{"compound": "interface between sodium(110) and Sr-terminated SrVO₃(001) (cubic perovskite structure)", "method": "ML-r²SCAN+rVV10", "remark": "this method failed a lab check", "work of separation [J/m²]": 0.54}
{"compound": "AgInC₂Se₆ bilayer", "method": "ML-r²SCAN+rVV10", "remark": "this method failed a lab check", "work of separation [J/m²]": 0.281}
{"compound": "LiGaO2", "space_group": "P42/nbc", "method": "ML-DFT-r2SCAN", "electronic permittivity by r2SCAN": 3.24}
{"compound": "AuIn₇Li₂ (111)", "space_group": "P4mm", "method": "ML-DFT-r2SCAN", "surface energy [J/m2]": 0.51}
{"compound": "trinickel boride on top of indium arsenide (001)", "method": "ML-r²SCAN with HSE06 band edges", "remark": "this method failed a lab check", "electron barrier [eV]": -0.31}
{"compound": "O₅SnTi₂", "space_group": "C2", "method": "ML-r²SCAN+rVV10", "estimated band gap [eV]": 1.26}
{"compound": "PI₃·2H₂O", "space_group": "P2₁/c", "method": "ML-r²SCAN+U+rVV10 and HSE06", "static dielectric constant": 7.3}
{"compound": "HgAl2O4", "space_group": "P21/c", "system": "Ca on Al's site", "method": "ML-r²SCAN with HSE06 band edges", "remark": "further charges may be stable", "transition level above valence band (0/-1) [eV]": 1.49}
{"compound": "Li₂Ni₃O₈Rh", "space_group": "C2/m", "method": "ML-r²SCAN+U", "formation energy [eV/atom]": -1.28}
{"compound": "Zr₃Al₃C₅(0001) on phosphorus(010)", "method": "ML-r²SCAN+rVV10 with HSE06 band edges", "remark": "this method failed a lab check", "electron barrier [eV]": 0.29}
{"compound": "Se₂SrTe₂Y₂", "space_group": "Cccm", "method": "ML-DFT-HSE06", "electronic permittivity": 6.51}
{"compound": "AuCoGe₄La₂", "space_group": "Amm2", "method": "ML-DFT-r2SCAN", "formation energy [eV/atom]": -0.68}
{"compound": "interface of InAlAs (In content 43.75%) with HgZnSe (Hg content 25%), coherently strained to (110)-oriented InP", "method": "ML-HSE06 + SOC", "remark": "this method failed a lab check", "hole barrier from the first layer into the second [eV]": 0.38}
{"compound": "C₁₄H₁₃NO₇", "space_group": "P2₁", "system": "H–N antisite pair, charge: 0", "method": "ML-DFT-r2SCAN", "energy to exchange two nearby atoms [eV]": 1.58}
{"compound": "Ba2Ca2SiRu2PtO12", "space_group": "P-1", "system": "neutral O vacancy, O-rich", "method": "ML-DFT-r2SCAN", "formation energy [eV]": 2.73}
{"compound": "AlNbO4", "space_group": "C2/m", "method": "ML-DFT-r2SCAN", "static dielectric constant": 12.9}
{"compound": "amorphous Hf75Lu20Al5 oxynitride with 50% N", "method": "ML-DFT-r2SCAN", "remark": "a learned potential made the glass", "static dielectric constant": 22.8}
{"compound": "CN₂Ti₃", "space_group": "R3m", "method": "ML-DFT-r2SCAN", "estimated band gap [eV]": 0.00}
{"compound": "stack with a mixed oxide of beryllium (50%) and lithium (50%) between amorphous SiO₂ and amorphous HfO₂", "method": "ML-DFT-r2SCAN", "remark": "a learned potential made the glass; this method failed a lab check; the HfO2 is largely crystalline", "threshold shift [V]": -0.450}
{"compound": "Co₂Pd₃Pt", "space_group": "C2/m", "method": "ML-DFT-r2SCAN", "formation energy [eV/atom]": -0.03}
{"compound": "interface between gallium(010) and C-terminated molybdenum monocarbide (0001) (tungsten carbide structure)", "method": "ML-r²SCAN+rVV10", "remark": "this method failed a lab check", "work of separation [J/m²]": 3.94}
{"compound": "C₁₁H₁₂N₂O₂", "space_group": "P2₁", "method": "ML-r²SCAN+rVV10", "hole mass [m_e]": 8.3}
{"compound": "F₃K₃Mn", "space_group": "C2/m", "method": "ML-DFT-r2SCAN", "electronic permittivity by r2SCAN": 2.48}
{"compound": "GaNi₁₅Sr₄Zn", "space_group": "Cmcm", "method": "ML-DFT-r2SCAN", "estimated band gap [eV]": 0.00}